Estimated by a model fitted to DFT

## SiC (F-43m), vacancy-mediated Ni diffusion, 3C, on C's site, paired with a vacancy of C, charge 0
ML-predicted r2SCAN results
migration barrier: 5.04 eV

## tetragonal ZrO2, Nb atom at an interstitial site in charge state +3
ML-estimated r2SCAN results
migration energy: 2.21 eV

## MgO, C_O bound to a nearest-neighbour O vacancy, q = +2, rock-salt
surrogate HSE06 results
long-range migration barrier: 3.06 eV

## Al2O3, -5 state of Li_Al with a neighbouring V_Al, corundum
estimated r2SCAN results
long-range migration barrier: 2.2 eV

## TiN (Fm-3m), In on the N site paired with a N vacancy, rock-salt
surrogate r2SCAN results
kinetic barrier to long-range diffusion: 3.58 eV

## SnO2 (P42/mnm), Mn migration by the interstitial mechanism, rutile, charge 0
estimated r2SCAN results
migration barrier: 0.3 eV

## rock-salt TaC, Ge_Ta bound to a nearest-neighbour Ta vacancy
ML-predicted r2SCAN results
migration barrier: 4.57 eV

## HfO2 (P21/c), Ni migration by the interstitial mechanism, monoclinic, charge +3
ML-predicted r2SCAN results
migration enthalpy: 3.57 eV

## β-Ga2O3, Na substituting Ga and migrating via a Ga vacancy in the -5 charge state
estimated HSE06 results
hopping barrier for long-range diffusion: 1.97 eV

## Ge (Fd-3m), interstitial Bi carrying total charge +1, diamond-cubic
ML-estimated r2SCAN results
migration barrier: 1.3 eV

## wurtzite GaN, vacancy-mediated W_Ga (V_Ga partner), q = 0
surrogate HSE06 results
migration energy: 3.08 eV

## ZnO (P63mc), Mn migration by the interstitial mechanism, wurtzite, charge +4
surrogate r2SCAN results
migration barrier: 1.33 eV